Calculated results with some random noise added

When Ru atom at an interstitial site in the 0 charge state in AlAs (zinc-blende, unpaired electrons: 2) is calculated with approximate r2SCAN, the energy barrier for diffusion (excluding formation) (in all three dimensions) is 1.36 eV.
We ran approximate r2SCAN on Al on the Ag site paired with a Ag vacancy in Ag (fcc) and found that its activation energy for migration (in all three dimensions) is 0.73 eV.
When the interstitial Be atom [+2] in α-quartz SiO2 is calculated with approximate r2SCAN, the hopping barrier for long-range diffusion (along [0 0 1]) is 0.29 eV.
When Ge migration by the vacancy mechanism in Mo in Im-3m (bcc, on Mo's site, paired with a vacancy of Mo) is calculated with approximate r2SCAN, the long-range migration barrier (in all three dimensions) is 1.69 eV.